Calculated results with some random noise added

Compound, Symmetry, System, Method, Remark, Result
wurtzite GaN, P63mc, Ga vacancy beside substitutional Si on the Ga sublattice, approximate HSE06, -, position of the -1/-2 level above the VBM 1.73 eV
silicon, -, Al_Si-Cr_i pair, approximate HSE06, -, transition level above valence band (+1/0) -0.2 eV
monoclinic ZrO2, -, complex of a Sc atom occupying a Zr site and Si replacing a Zr atom, approximate HSE06, some electrons of Sc_Zr–Si_Zr(-2) may be the host's own; some electrons of Sc_Zr–Si_Zr(-3) may be the host's own, location of ε(-2/-3) above the valence band edge 4.92 eV
beta-Ga2O3, C2/m, complex of substitutional N on the O site and the O vacancy at nearest-neighbour separation, approximate HSE06, -, thermodynamic +2/+1 level above the valence band 1.31 eV
4H-SiC, -, first-neighbour pair formed by an extra O atom between lattice sites and the P_Si substitutional defect, approximate HSE06, -, thermodynamic +1/-1 level above the valence band 2.9 eV
monoclinic HfO2, P21/c, La in place of one Hf atom paired with N substituting for O, approximate HSE06, La_Hf–N_O(+5) may not be converged; La_Hf–N_O(+4) may not be converged; the host may rearrange around La_Hf–N_O(+4), +5/+4 ionization level above the VBM 0.5 eV
"crystalline InGaZnO4, with Ga and Zn ordered in rows", -, N in place of one O atom paired with a H_i interstitial, approximate HSE06, N_O–H_i(+5) may not be converged, location of ε(+5/0) above the valence band edge 0.83 eV
HfZrO4, Pc, "La_Hf-N_O pair, an ordered alloy", approximate HSE06, -, transition level for +2/0 relative to the VBM 2.27 eV